Surrogate-model predictions

hexagonal La₂O₃ [#164], P_La–Al_La center / estimated DFT-HSE06 (remark: shallow levels aren't counted) / charge-state transition level (2−/3−) referenced to the VBM 4.8 eV
baddeleyite (ZrO₂), Re_Zr–Nb_Zr center / estimated DFT-HSE06 (remark: shallow levels aren't counted) / charge-state transition level (0/−) under the CBM 0.79 eV
InGaZnO₄ [#10], N_O–Ge_Zn center, compositionally ordered alloy / ML-predicted DFT-HSE06 / pairing energy for Ge_Zn²⁺ + N_O⁰ → (Ge_Zn-N_O)²⁺ (energy cost of separating the pair) -0.02 eV
zinc-blende BN [#216], rhenium hopping between interstitial positions, q = +2 / surrogate DFT-r2SCAN / migration barrier 2.02 eV
zinc-blende SiGe, P_Ge–B_Ge center, compositionally ordered alloy / estimated DFT-HSE06 / pairing energy for neutral pair from neutral constituents (energy cost of separating the pair) 1.3 eV
diamond (C), V_C–Cl_C center / ML-predicted DFT-HSE06 / pairing energy for Cl_C⁺ + V_C⁻ → (Cl_C-V_C)⁰ (energy cost of separating the pair) 8.61 eV
α-SnO, P_Sn–Be_Sn center / ML-estimated DFT-HSE06 (remark: shallow levels aren't counted) / charge-state transition level (+/0) referenced to the VBM 0.36 eV
w-AlN, Y_Al–K_Al center / ML-estimated DFT-HSE06 (remark: shallow levels aren't counted) / charge-state transition level (−/2−) referenced to the VBM 2.02 eV
2H-WS2 [P63/mmc], Ga on S's site next to interstitial vanadium (V, which isn't a vacancy) / surrogate DFT-HSE06 (remark: shallow levels aren't counted) / charge-state transition level (2+/+) referenced to the VBM 0.04 eV
monoclinic HfO₂ [#14], Hᵢ–Zr_Hf center / estimated DFT-HSE06 (remark: shallow levels aren't counted) / charge-state transition level (+/−) referenced to the VBM 4 eV
orthorhombic Si₂N₂O [#36], palladium hopping between interstitial positions, q = +2 / ML-predicted DFT-r2SCAN / migration barrier 0.54 eV
zinc-blende GaAs [F-43m], interstitial H next to interstitial Li / ML-predicted DFT-HSE06 (remark: shallow levels aren't counted) / charge-state transition level (2+/0) referenced to the VBM 0.39 eV
4H-SiC, V_C–P_Si center / ML-estimated DFT-HSE06 / pairing energy for P_Si⁺ + V_C⁺ → (P_Si-V_C)²⁺ (energy cost of separating the pair) 0.36 eV
zinc-blende BAs [#216], V_B-mediated Cd_B diffusion, q = -2 / ML-estimated DFT-r2SCAN / migration barrier 3.79 eV
cassiterite (SnO₂), Sr_Sn–Nb_Sn center / estimated DFT-HSE06 (remark: shallow levels aren't counted) / charge-state transition level (+/0) under the CBM 2.33 eV
beta-Si₃N₄, Y_Si–Ag_Si center / ML-DFT-HSE06 (remark: shallow levels aren't counted) / charge-state transition level (3−/4−) referenced to the VBM 3.68 eV
cubic InP [#216], Lu_In–Ca_In center / estimated DFT-HSE06 / pairing energy for Ca_In⁻ + Lu_In⁰ → (Ca_In-Lu_In)⁻ (energy cost of separating the pair) -0.03 eV
diamond cubic Si, Mnᵢ–In_Si center / ML-predicted DFT-HSE06 (remark: shallow levels aren't counted) / charge-state transition level (+/0) referenced to the VBM 0.84 eV
cubic Y2O3 [Ia-3], P on Y's site next to Zn on Y's site / estimated DFT-HSE06 / pairing energy for P_Y²⁺ + Zn_Y⁻ → (P_Y-Zn_Y)⁺ (energy cost of separating the pair) 1.15 eV
wurtzite GaN [#186], V_N-mediated P_N diffusion, q = -1 / estimated DFT-r2SCAN / migration barrier 4.28 eV
zinc-blende ZnSe [F-43m], Li on Zn's site next to Mg on Zn's site / surrogate DFT-HSE06 / pairing energy for Li_Zn⁻ + Mg_Zn⁰ → (Li_Zn-Mg_Zn)⁻ (energy cost of separating the pair) 0.03 eV
HfSiO₄ [#141], Siᵢ–Mnᵢ center / ML-DFT-HSE06 (remark: shallow levels aren't counted) / charge-state transition level (0/−) referenced to the VBM 5.38 eV
ceria (CeO₂) [#225], Zr_Ce–N_O center / ML-estimated DFT-HSE06 (remark: shallow levels aren't counted) / charge-state transition level (6+/5+) referenced to the VBM 0.34 eV
cuprite Cu₂O, Cᵢ–Si_Cu center / ML-predicted DFT-HSE06 (remark: shallow levels aren't counted) / charge-state transition level (+/0) referenced to the VBM 0.78 eV